Wherever a method is named below, the value is a machine-learned estimate of what it would give, not a calculation or measurement. Some random noise has been added.

For an interface holding 1.4e15 atoms/cm² of oxygen between Pt(001) and rock salt-type KCl(110) (remark: not checked against measurements), the interfacial work of separation (both surfaces relaxed, impurity retained by the one that binds it more strongly) at the ML-estimated r2SCAN level of theory is 0.07 J/m2.
Modelling substitutional gallium on the Si site placed at the ScSi-on-Si(111) interface (remark: an idealized interface) with ML-estimated r2SCAN, one finds that the interfacial dopant segregation energy is about -0.8 eV.
Checked the ML-estimated HSE06 incremental binding energy (separate cluster and interstitial minus the combined complex, all neutral) for an interstitial sodium atom held at a dopant-vacancy complex of composition Be4V in germanium and got about 1.9 eV.
Going by ML-estimated r2SCAN+rVV10, the separation energy per unit area (after relaxation, impurity kept on the side that minimizes the energy) for an interface holding 5.0e14 boron atoms per square centimetre between Ir(111) and β-YF3-type YF3(111) (remark: this method failed a lab check: a work of adhesion's change between two substrates) should be 0.80 J/m2.
For the binding energy (positive if they attract) (between neutral defects) of the N–Cr complex (N_Si–Cr_Si) in zincblende Si0.5Ge0.5 (alloy in an ordered configuration), ML-estimated HSE06 yields 1.0 eV.
If ML-estimated HSE06 is used for the tellurium-nickel pair (Te(O)–Ni(La)) in hexagonal La2O3 (P-3m1, #164), the resulting pair binding energy (neutral defects, positive if bound) is about 2.3 eV.
At the ML-estimated HSE06 level, the interstitial binding energy (relative to the existing neutral cluster and a distant neutral interstitial, positive if bound) for the Sc_i defect added to a vacancy with three Be on neighbouring lattice sites in diamond cubic Si is 3.15 eV.
The ML-estimated r2SCAN result for the dopant segregation energy of one tin atom in place of a host Si atom at the interface between Hf5Ge3 and SiGe(110) (remark: an idealized interface) is -0.21 eV.
